Machine-learning estimates, not calculations

According to surrogate r2SCAN+rVV10, Pt(111) on C(110) (diamond structure) (remark: this method failed its lab check) has a work of separation of 4.18 J/m². According to surrogate r2SCAN+rVV10, rhombohedral NiS(11-20)/hexagonal ZrB2(11-20) has a work of separation of 2.81 J/m². According to surrogate r2SCAN+rVV10, hexagonal SrAg5(0001)/cubic AlAs(110) (remark: this method failed a lab check: work of separation) has a work of separation of 1.28 J/m². According to surrogate r2SCAN+rVV10, rhombohedral RhF3(01-12)/cubic Na2Se(111) has a work of separation of 1.09 J/m². At the surrogate r2SCAN+rVV10 level, P3121 GeO2(01-11) on R-3c GaF3(10-14) shows a work of separation of 1.36 J/m². According to surrogate r2SCAN+rVV10, bct In(001)/hexagonal PrBr3(10-10) (remark: this method failed a lab check: work of separation) has a work of separation of 0.21 J/m². At the surrogate r2SCAN+rVV10 level, chalcopyrite AgGaTe2(110)/tetragonal ZnF2(101) shows a work of separation of 0.4 J/m². At the surrogate r2SCAN+rVV10 level, B2 SmRh(110)/rhombohedral Y2C(10-14) shows a work of separation of 2.19 J/m².